Estimates, from a fitted model

For each compound: ML-estimated bandgap [electron volts]; ML-estimated modulus of compression [GPa]; ML-estimated total thermal conductivity [W/(cm K)]; ML-estimated formation energy [eV/atom]; ML-estimated melting temperature [K]
As6Be3CeK3Sn3 = 0.74 41.6 0.0166 -0.52 1205
B2CrFe6O12 = 1.20 163 0.0406 -1.94 1588
Bi2CoO6Sn = 1.83 111 0.0187 -1.45 1405
Cd2CuInS4 = 1.59 62 0.0409 -0.68 1382
LiH3IN = 4.68 13.6 0.0133 -0.68 562
Cu0.36Mg0.64O = 1.75 143 0.062 -2.25 1922
Mo0.43W0.57S2 = 2.03 54 0.78 -0.94 1568
CuAl0.3Ga0.7Te2 [I-42d, No. 122] = 1.46 52 0.0382 -0.39 1116